Compound  Symmetry  Functional  Electron mass (along c) [m_e]
MnSc$_2$IrO$_8$  Cmmm  ML-r²SCAN+U  3.0
Ca$_2$EuV$_2$O$_8$  R-3m  ML-DFT-r2SCAN  2.34
Fr$_2$PdH$_5$  I4mm  ML-DFT-r2SCAN  0.94
Ag$_2$TaXeF$_{11}$  Cm  ML-r²SCAN+rVV10  2.07